Estimates for ideal, clean interfaces

| Formula | Functional | Remark | Result |
|---|---|---|---|
| P-6m2 WC(10-11) on Fm-3m Al(111) | estimated r2SCAN+rVV10 | - | separation work 3.89 J/m² |
| Co2MnAl(100) (Fm-3m)/GaP(100) (F-43m) | estimated r2SCAN+rVV10 | this method failed a lab check: work of separation | separation work 3.13 J/m² |
| SrCN2(11-20) (R-3m)/BaTiO3(110) (P4mm) | estimated r2SCAN+rVV10 | - | separation work 1.13 J/m² |
| HfS2(0001) (P-3m1)/CaSnO3(0001) (R-3) | estimated r2SCAN+rVV10 | - | separation work 0.4 J/m² |
| P63/mmc Co(10-10) on Pnnm NiSb2(010) | estimated r2SCAN+rVV10 | - | separation work 2.32 J/m² |
| C2/c Nb2O5(100) on R-3c TeO3(0001) | estimated r2SCAN+rVV10 | - | separation work 1.85 J/m² |
| Zn(0001) (P6_3/mmc)/RbErO2(0001) (R-3m) | estimated r2SCAN+rVV10 | this method failed a lab check: work of separation | separation work 0.34 J/m² |
| AuZn(100) (Pm-3m)/ScAl3(100) (Pm-3m) | estimated r2SCAN+rVV10 | - | separation work 2.75 J/m² |
| C2/m TiO(20-1) on P4/mmm Sr2Nb5O9(001) | estimated r2SCAN+rVV10 | - | separation work 2.53 J/m² |
| Fd-3m SrPd2(100) on Fm-3m VN(100) | estimated r2SCAN+rVV10 | - | separation work 1.95 J/m² |
| Li(111) (Im-3m)/AlF3(10-11) (R-3c) | estimated r2SCAN+rVV10 | this method failed a lab check: work of separation | separation work 1.62 J/m² |
| P63/mcm Y5Ge3(10-10) on Fm-3m TbTe(100) | estimated r2SCAN+rVV10 | - | separation work 1.45 J/m² |
| CoAl(110) in contact with Sn-terminated CaSnO3(010) | estimated r2SCAN+rVV10 | this method failed a lab check: a work of adhesion's change between two substrates | ideal work of separation (W_sep) 2.14 J/m² |
| Pm-3m HoMg(100) on P6/mmm TaB2(0001) | estimated r2SCAN+rVV10 | - | separation work 4.02 J/m² |
| Rh(111) in contact with InTaO4(010) | estimated r2SCAN+rVV10 | this method failed a lab check: a work of adhesion's change between two substrates | ideal work of separation (W_sep) 1.54 J/m² |
| Sc2O2S(0001) (P6_3/mmc)/LaSeF(0001) (P6_3/mmc) | estimated r2SCAN+rVV10 | - | separation work 0.84 J/m² |
| SrSnO3(101) (Pnma)/BaMoO4(001) (I4_1/a) | estimated r2SCAN+rVV10 | - | separation work 1.28 J/m² |
| MoSi2(101) (I4/mmm)/PrHg(110) (Pm-3m) | estimated r2SCAN+rVV10 | - | separation work 2.57 J/m² |
| W(100) (Pm-3n)/BeTe(100) (F-43m) | estimated r2SCAN+rVV10 | this method failed a lab check: work of separation | separation work 2.41 J/m² |
| P-6m2 MoC(10-10) on Fm-3m SrF2(111) | estimated r2SCAN+rVV10 | this method failed a lab check: work of separation | separation work 0.38 J/m² |
| Ti3AlC(100) (Pm-3m)/TaN(100) (Fm-3m) | estimated r2SCAN+rVV10 | - | separation work 3.22 J/m² |
| Nb3Au(100) (Pm-3n)/PtCoO2(0001) (R-3m) | estimated r2SCAN+rVV10 | - | separation work 5.89 J/m² |
| Cr(110) (Im-3m)/Ti2InN(0001) (P6_3/mmc) | estimated r2SCAN+rVV10 | - | separation work 4.34 J/m² |
| Pd3Sn(110) (Pm-3m)/ZnS(110) (F-43m) | estimated r2SCAN+rVV10 | this method failed a lab check: work of separation | separation work 1.51 J/m² |
| Nb(110) in contact with NiSi2(111) | estimated r2SCAN+rVV10 | this method has passed no lab check, and failed one on pairs that react | ideal work of separation (W_sep) 3.63 J/m² |
| ScAl3(110) (Pm-3m)/LaInO3(001) (Pnma) | estimated r2SCAN+rVV10 | this method failed a lab check: work of separation | separation work 3.03 J/m² |
| NaBr(100) (Fm-3m)/RbF(100) (Fm-3m) | estimated r2SCAN+rVV10 | - | separation work 0.22 J/m² |
| CdZnTe2(100) (P-4m2) [zincblende (110)]/Ge(110) (Fd-3m) | estimated r2SCAN+rVV10 | - | separation work 0.97 J/m² |
| Fm-3m VN(100) on Pnma SrRuO3(010) | estimated r2SCAN+rVV10 | - | separation work 3.72 J/m² |
| MgPd(111) (Pm-3m)/Pr2O3(0001) (P-3m1) | estimated r2SCAN+rVV10 | this method failed a lab check: work of separation | separation work 1.25 J/m² |
| YbIn(111) (Pm-3m)/NbIr3(111) (Pm-3m) | estimated r2SCAN+rVV10 | - | separation work 3.44 J/m² |
| MoP(10-10) (P-6m2)/CoSi2(111) (Fm-3m) | estimated r2SCAN+rVV10 | - | separation work 2.35 J/m² |